Estimated by a model fitted to DFT

At the ML-r2SCAN+rVV10 level, the RhSi(100)/Er(101̄1) interface shows a W_sep of 3.6 J/m².

At the ML-r2SCAN+rVV10 level, the MnPd(101)/BaMg₂As₂(0001) interface (remark: this method failed a lab check: work of separation) shows a W_sep of 1.83 J/m².

At the ML-r2SCAN+rVV10 level, Pnma GdGaO3(001) on F-43m YNiSb(110) shows a W_sep of 1.38 J/m².

At the ML-r2SCAN+rVV10 level, the BaAu₂P₄(001)/wurtzite CuI(101̄0) interface shows a W_sep of 0.56 J/m².